Surrogate-model predictions

Crystal  Theory  Remark  Work per unit area to separate the interface into two free surfaces [J m⁻²]
Pnma SnSe(100) on R-3m BaSiF6(11-20)  estimated r2SCAN+rVV10  -  0.26
Cmcm FeAl6(001) on Cmcm Hf3AlN(001)  estimated r2SCAN+rVV10  -  3.02
R-3m PdCoO2(01-12) on Fm-3m VH2(110)  estimated r2SCAN+rVV10  -  2.85
Cmcm VB(010) covered by Fm3̄m ThSe(100)  estimated r2SCAN+rVV10  -  2.58
P6₃/mmc PtSn(101̄1) covered by P6̄m2 ZrTe(101̄0)  estimated r2SCAN+rVV10  -  1.19
Fm-3m ZrO2(111) on P213 RuSi(110)  estimated r2SCAN+rVV10  -  1.16
I4/mcm RbN₃(101) covered by C2/m CuAl(001)  estimated r2SCAN+rVV10  this method failed a lab check: work of separation  0.73
I4/mcm Ta₅Si₃(110) covered by P6₃/mmc La(0001)  estimated r2SCAN+rVV10  -  3.09